Values estimated by a neural network for possibly hypothetical materials.

At the ML-DFT (r2SCAN) level, Bi₉Ca₃Nb₆O₃₃Sm (space group C2/m) shows a G-modulus of 58 GPa.

According to ML-r2SCAN with HSE06 band edges, AlGaN₂(0001) covered by ScPd₃ (remark: this method failed a lab check) has an n-type barrier height of 2.18 eV.

According to ML-DFT (r2SCAN), Na₂O₇SrTa₂ (space group I4/mmm) (at 300 K) has a κ_L (isotopically pure) of 3.7 W/m-K.

According to ML-DFT (r2SCAN), As₄In₂MgSi (space group I4̄2m) has a ΔH_f of -0.40 eV per atom.

At the ML-DFT (r2SCAN) level, YSc2S4 (space group Pmma) shows a ΔH_f of -2.26 eV per atom.

At the ML-DFT (r2SCAN) level, the Br impurity in Cu at T = 850 K shows a grain boundary segregation free energy of -1.10 eV.

According to ML-hybrid DFT (HSE06), Br_Se in olivine-type Ca₂Se₄Si (remark: further charges may be stable) has a trap level E_t − E_v (+/0) of 2.37 eV.

At the ML-r2SCAN with hybrid band edges level, Tm₀.₆Hf₀.₄O₁.₇/1L molybdenum ditelluride (remark: a learned potential made the glass; this method failed a lab check; 4f levels left out) shows an electron injection barrier of 2.48 eV.

According to ML-r2SCAN+rVV10 with HSE06 band edges, P6/mmm HfB2(10-11) on P-3m1 ZrS2(0001) (remark: this method failed a lab check) has an n-type barrier height of 0.26 eV.

At the ML model of the study of adsorption in HSE06 (starting from r2SCAN's structures) level, the (001) surface of La2NiAl (space group Amm2) shows an E_ad of N using HSE06 of -1.97 eV.

According to ML-DFT (r2SCAN), the BiO₆Sc₃(221) surface (space group C2/c) has a surface energy of 0.84 J/m^2.

At the ML-r2SCAN with HSE06 band edges level, Zr on In's site in Cu2InAlS4 (space group I-42m) (in the growth that favours it most) (remark: further charges may be stable) shows a defect formation energy with E_F halfway between the VBM and CBM of 0.99 eV.

At the ML-r2SCAN+rVV10 with HSE06 band edges level, P4/mmm CuAu(110) on Ia-3 Gd2O3(110) (remark: this method failed a lab check; 4f levels left out) shows an n-type barrier height of 2.24 eV.

According to ML-r2SCAN with HSE06's shift, melt-quenched amorphous Ge₁₃Se₆₉S₁₈ (at.%) (remark: a learned potential made the glass; this method failed a lab check) has an estimated Tauc gap of 1.74 eV.

At the ML-DFT (r2SCAN) level, Cr₄Li₂N₈NbP (space group P1) shows a m_h of 2.83 mₑ.

According to ML-r2SCAN on a learned potential's paths, manganese vacancy migration in Mn (space group P6₃/mmc) (path: the easiest) has a migration barrier of 0.69 eV.

According to ML-DD-RSH-CAM, Luᵢ in AlLu₃O₆ (space group R3̄) (remark: further charges may be stable) has a trap level E_t − E_v (+/0) of 7.01 eV.

According to ML-r2SCAN+U, O₆Sr₃W (space group I4₁/a) has an incompressibility of 109 GPa.

At the ML-r2SCAN+rVV10 with HSE06 band edges level, rhodium ditelluride/1L platinum disulfide (remark: this method failed a lab check) shows an n-type barrier height of 0.88 eV.

According to ML-DFT (r2SCAN), Ta4AuPtC2 (space group I4/mmm) has a ΔH_f of -0.52 eV per atom.

At the ML-DFT (r2SCAN) level, AlCu₂SSe₃Si (space group Cm) shows an ion-clamped dielectric constant (r²SCAN) of 7.55.

According to ML-r2SCAN+rVV10 with HSE06 band edges, I41/amd TaBO4(100) on P63/mmc WSe2(0001) has a VBO (film relative to the substrate) of -3.97 eV.

According to ML-DFT (r2SCAN), melt-quenched amorphous In₄₆As₁₅Se₃₉ (at.%) (remark: a learned potential made the glass) has a static relative permittivity ε_r of 21.5.

According to ML-r2SCAN+rVV10, an indium(101) (I4/mmm)/strontium carbonate (001) (Pnma) junction (remark: this method failed a lab check) has a work of separation per unit area of 0.39 J/m^2.

According to ML-r2SCAN+rVV10, Sr5P2O2 (space group Fmmm) (remark: without LO-TO splitting) has a highest phonon wavenumber at q = 0 (without LO–TO splitting) of 434 cm^-1.

According to ML-r2SCAN+rVV10, a RbSmS₂(101̄4) (R3̄m)/molybdenum diselenide (0001) (P6₃/mmc) junction, lattice match 2 (remark: this method failed a lab check) has a work of separation per unit area of 0.34 J/m^2.

At the ML-optB88-vdW level, ordered DyI₀.₇₅Br₀.₂₅Cl₂ (space group R3̄m) (remark: 4f levels left out) shows an estimated electronic band gap of 3.34 eV.

At the ML model of a dielectric-dependent hybrid + SOC level, the interface of strontium hafnate with PbHf₀.₇₅Ti₀.₂₅O₃ grown on NdScO₃(001) (remark: this method failed a lab check) shows a VBO (first layer relative to the second layer) of -1.34 eV.

According to ML-r2SCAN+rVV10 with HSE06 band edges, titanium aluminide (101) (P4/mmm) deposited on GST(0001) (P3̄m1) (remark: this method failed a lab check) has an n-type barrier height of -0.05 eV.

According to ML-DFT (r2SCAN), the (001) surface of Y4Ta4Sn3N4 (space group P21/m) has a workfunction of 4.52 eV.

According to ML-DFT (r2SCAN), AgTeF6 (space group P-31c) has a plasma energy of 1.82 eV.

According to ML-r2SCAN+rVV10 with HSE06 band edges, Mn_Th in INTh (space group P4/nmm) (remark: further charges may be stable) has a trap level E_t − E_v (+/0) of 0.36 eV.